Approximate values from a learned model for known or invented materials

Within ML-r²SCAN, amorphous Si54Al26B20 oxynitride with 15% N (remark: a learned potential made the glass) is found to have a static dielectric constant of 5.10.
In–Ga–Zn–Sr–O glass (22.5 at.% In, 10.4 at.% Ga, 6.3 at.% Zn, 2.5 at.% Sr and 58.2 at.% O) was studied in ML-r²SCAN (remark: a learned potential made the glass), where its static dielectric constant equals 14.5.
amorphous Ge48P10Te33Se9 was studied in ML-r²SCAN (remark: a learned potential made the glass), where its static dielectric constant equals 28.8.
Within ML-r²SCAN, Si–Ti–Zr–Ta–O glass (17.1 at.% Si, 9.9 at.% Ti, 3.3 at.% Zr, 2.6 at.% Ta and 67.1 at.% O) (remark: a learned potential made the glass) is found to have a static dielectric constant of 9.0.
Within ML-r²SCAN, amorphous In13Ge4Te69Ga14 (remark: a learned potential made the glass) is found to have a static dielectric constant of 25.5.
amorphous In70Si23Ge7 oxide was studied in ML-r²SCAN (remark: a learned potential made the glass), where its static dielectric constant equals 12.6.
Within ML-r²SCAN, amorphous C88Al12 oxynitride with 29% N (remark: a learned potential made the glass) is found to have a static dielectric constant of 6.13.
Within ML-r²SCAN, TiTeS glass (atomic ratio Ti:Te:S = 39:33:28) (remark: a learned potential made the glass) is found to have a static dielectric constant of 24.3.
GeTeS glass (atomic ratio Ge:Te:S = 28:31:41) was studied in ML-r²SCAN (remark: a learned potential made the glass), where its static dielectric constant equals 11.4.
Within ML-r²SCAN, amorphous Ti94Al6 oxynitride with 51% N (remark: a learned potential made the glass) is found to have a static dielectric constant of 34.9.
Y–Mg–O glass (27.6 at.% Y, 15.5 at.% Mg and 56.9 at.% O) was studied in ML-r²SCAN (remark: a learned potential made the glass), where its static dielectric constant equals 16.3.
Within ML-r²SCAN, amorphous Ge51Sn32Zn17 oxide (remark: a learned potential made the glass) is found to have a static dielectric constant of 10.7.